Estimated by a model fitted to DFT

| Compound | Functional | Remark | Result |
|---|---|---|---|
| film of Mg(0001) on Na₃P(0001) | estimated r2SCAN+rVV10 | this method failed a lab check: work of separation | separation work 0.45 J m⁻² |
| Imma BaAg2(011) on C2/m Hf2Te(001) | estimated r2SCAN+rVV10 | - | separation work 0.96 J m⁻² |
| Cd(0001)/GaPO₄(011̄2) (berlinite type) stack | estimated r2SCAN+rVV10 | this method failed a lab check: a work of adhesion's change between two substrates | ideal work of separation (W_sep) 0.32 J m⁻² |
| Na(110) on Ti2N(101) (anti-rutile structure) | estimated r2SCAN+rVV10 | this method has passed no lab check, and failed one on pairs that react | ideal work of separation (W_sep) 1.05 J m⁻² |
| film of BaZrO₃(100) on K₂PtCl₆(100) | estimated r2SCAN+rVV10 | - | separation work 0.42 J m⁻² |
| P63/mmc PtSn(10-10) on Pmc21 AlInN2(010) [wurtzite (10-10)] | estimated r2SCAN+rVV10 | this method failed a lab check: work of separation | separation work 2.08 J m⁻² |
| Cr(110)/TiO2-terminated BaTiO₃(001) (cubic perovskite type) stack | estimated r2SCAN+rVV10 | this method failed a lab check: a work of adhesion's change between two substrates | ideal work of separation (W_sep) 2.39 J m⁻² |
| film of Ti₂N(110) on rhombohedral InSe(0001) | estimated r2SCAN+rVV10 | this method failed a lab check: work of separation | separation work 2.66 J m⁻² |
| P63/mmc CrSb(10-10) on P-3m1 SrZn2As2(10-11) | estimated r2SCAN+rVV10 | this method failed a lab check: work of separation | separation work 0.45 J m⁻² |
| film of PrPt₂(100) on In₄Se₃(010) | estimated r2SCAN+rVV10 | this method failed a lab check: work of separation | separation work 1.53 J m⁻² |
| film of Pd(100) on TiB₂(101̄2) | estimated r2SCAN+rVV10 | - | separation work 4.67 J m⁻² |
| film of Nb₃Sn(110) on InTe(100) | estimated r2SCAN+rVV10 | - | separation work 2.59 J m⁻² |
| film of Hf₂Ge(112) on Ti₅Al₂C₃(0001) | estimated r2SCAN+rVV10 | - | separation work 3.93 J m⁻² |
| I4/mmm TaNi2(110) on Pnma ThSe2(001) | estimated r2SCAN+rVV10 | this method failed a lab check: work of separation | separation work 2.14 J m⁻² |
| film of W₅Si₃(100) on NaF(100) | estimated r2SCAN+rVV10 | this method failed a lab check: work of separation | separation work 0.62 J m⁻² |
| P4/mmm FePt(001) on P63/mmc V2GaC(10-10) | estimated r2SCAN+rVV10 | - | separation work 3.11 J m⁻² |